Estimates for ideal, clean interfaces

Q: What does estimated r²SCAN+rVV10 give for PtCoO2 (0001) on a Ca3BiN (100) substrate (remark: this method failed a lab check: work of separation)?
A: The work of separation is 2.93 J/m².

Q: What does estimated r²SCAN+rVV10 give for LaCrO3 (001) on a Co3O4 (110) substrate?
A: The work of separation is 2.47 J/m².

Task: estimate the estimated r²SCAN+rVV10 result for Au (100) on a Ni2Si (101) substrate.
Answer: work of separation 2.87 J/m²

Q: What does estimated r²SCAN+rVV10 give for BeAl2O4 (100) (olivine structure) covered by Pb (001) (remark: this method failed a lab check: a work of adhesion's change between two substrates)?
A: The work of separation is 0.92 J/m².

Task: estimate the estimated r²SCAN+rVV10 result for Mo (100) on a WS2 (0001) substrate (remark: this method failed a lab check: work of separation).
Answer: work of separation 1.57 J/m²

Q: What does estimated r²SCAN+rVV10 give for YZn (100) on a Sb (01-15) substrate?
A: The work of separation is 2.28 J/m².

Q: What does estimated r²SCAN+rVV10 give for VRh3 (110) on a Fe (110) substrate?
A: The work of separation is 4.76 J/m².

Task: estimate the estimated r²SCAN+rVV10 result for Zr (10-10) on a Sr2NI (0001) substrate (remark: this method failed a lab check: work of separation).
Answer: work of separation 0.69 J/m²

Task: estimate the estimated r²SCAN+rVV10 result for KSmS2 (0001) on a Bi2O2Te (112) substrate.
Answer: work of separation 0.46 J/m²

Task: estimate the estimated r²SCAN+rVV10 result for Hf5Si3 (0001) on a RbHoO2 (10-14) substrate (remark: this method failed a lab check: work of separation).
Answer: work of separation 1.71 J/m²

Task: estimate the estimated r²SCAN+rVV10 result for PbO (001) (litharge structure) covered by Sn (100) (remark: this method failed a lab check: a work of adhesion's change between two substrates).
Answer: work of separation 0.39 J/m²

Task: estimate the estimated r²SCAN+rVV10 result for TiC (100) on a PbBr2 (001) substrate (remark: this method failed a lab check: work of separation).
Answer: work of separation 0.43 J/m²

Task: estimate the estimated r²SCAN+rVV10 result for Fm-3m Cu(110) on Fm-3m Li2Te(111) (remark: this method failed a lab check: work of separation).
Answer: work of separation 0.93 J/m²

Q: What does estimated r²SCAN+rVV10 give for CaIr2P2 (10-10) on a Na2Se (110) substrate?
A: The work of separation is 0.94 J/m².

Q: What does estimated r²SCAN+rVV10 give for FeNi3 (111) on a Ca2Ge (100) substrate (remark: this method failed a lab check: work of separation)?
A: The work of separation is 1.63 J/m².

Q: What does estimated r²SCAN+rVV10 give for I4/mmm In(101) on R-3m NaN3(11-20) (remark: this method failed a lab check: work of separation)?
A: The work of separation is 0.3 J/m².

Task: estimate the estimated r²SCAN+rVV10 result for WC (10-11) on an YMg (100) substrate.
Answer: work of separation 3.73 J/m²

Q: What does estimated r²SCAN+rVV10 give for MoB2 (01−12) (rhombohedral MoB2 structure) covered by TiAl (101) (remark: this method has passed no lab check, and failed one on pairs that react)?
A: The work of separation is 3.92 J/m².

Q: What does estimated r²SCAN+rVV10 give for Fm-3m NaF(100) on I4/mmm Ca4P2O(001)?
A: The work of separation is 0.66 J/m².

Task: estimate the estimated r²SCAN+rVV10 result for Zr2Si (001) on a TaNi2 (001) substrate.
Answer: work of separation 4.26 J/m²

Task: estimate the estimated r²SCAN+rVV10 result for YAg (111) on a Ba5Sb4 (201) substrate (remark: this method failed a lab check: work of separation).
Answer: work of separation 1.46 J/m²

Q: What does estimated r²SCAN+rVV10 give for P-3m1 Co2AlSi2(0001) on Im-3m W(111)?
A: The work of separation is 4.43 J/m².

Q: What does estimated r²SCAN+rVV10 give for Li (100) on a Pd3S (111) substrate?
A: The work of separation is 2.65 J/m².

Task: estimate the estimated r²SCAN+rVV10 result for P63/mmc Ru(0001) on Cmcm CaAg(010).
Answer: work of separation 2.53 J/m²

Q: What does estimated r²SCAN+rVV10 give for AlP (110) on a WSe2 (0001) substrate?
A: The work of separation is 0.24 J/m².

Task: estimate the estimated r²SCAN+rVV10 result for NbO (100) on an InSb (100) substrate (remark: this method failed a lab check: work of separation).
Answer: work of separation 2.03 J/m²

Task: estimate the estimated r²SCAN+rVV10 result for Cu(001) on V-ended V3Si(001) (A15 structure) (remark: this method has passed no lab check, and failed one on pairs that react).
Answer: work of separation 3.73 J/m²

Task: estimate the estimated r²SCAN+rVV10 result for Ga2AsP (001) [zincblende (100)] on a LaN (100) substrate.
Answer: work of separation 1.82 J/m²

Q: What does estimated r²SCAN+rVV10 give for SmRh (111) on a Ni2Si (101) substrate?
A: The work of separation is 3.51 J/m².

Task: estimate the estimated r²SCAN+rVV10 result for KMgF3 (100) on a MgBr2 (0001) substrate.
Answer: work of separation 0.2 J/m²

Task: estimate the estimated r²SCAN+rVV10 result for TiRu (100) on a Hf5Te4 (110) substrate.
Answer: work of separation 2.74 J/m²

Q: What does estimated r²SCAN+rVV10 give for WSi-terminated W5Si3 (110) (W5Si3 structure) covered by Sc (0001) (remark: this method has passed no lab check, and failed one on pairs that react)?
A: The work of separation is 3.98 J/m².